Surrogate-model predictions

bulk 2H-MoS2, single Se atom replacing S and one Cr atom in an interstitial position side by side
functional: ML-HSE06
remark: shallow levels aren't counted
position of the +1/0 level above the VBM: 1.29 eV

sinoite (Si2N2O), first-neighbour pair formed by substitutional Zr on the Si site and the O_N substitutional defect
functional: ML-estimated HSE06
remark: shallow levels aren't counted
thermodynamic -1/-3 level above the valence band: 6.03 eV

α-Al2O3, substitutional Sn on the Al site directly beside a single La atom replacing Al
functional: surrogate HSE06
remark: shallow levels aren't counted
energy of the +1/-1 transition above the valence band top: 5.76 eV

wurtzite ZnO, extra Zn atom between lattice sites next to the Sn_Zn substitutional defect
functional: surrogate HSE06
remark: shallow levels aren't counted
+4/+2 charge-state transition energy above the VBM: 1.45 eV

crystalline InGaZnO4, with Ga and Zn ordered in rows, Ag on Ga's site next to Sn on Ga's site
functional: ML-HSE06
remark: shallow levels aren't counted
transition level above valence band (0/-1): 1.14 eV

4H-SiC, S on C's site next to interstitial Be
functional: ML-predicted HSE06
remark: shallow levels aren't counted
ε(+1/0) above the valence band maximum: 2.62 eV

rutile TiO2, Se_O-Y_Ti complex
functional: estimated HSE06
remark: shallow levels aren't counted
transition level above valence band (+3/+1): 0.89 eV

B3 AlAs, Ca on Al's site next to a vacancy of As
functional: surrogate HSE06
remark: shallow levels aren't counted
ε(0/-1) above the valence band maximum: 1.63 eV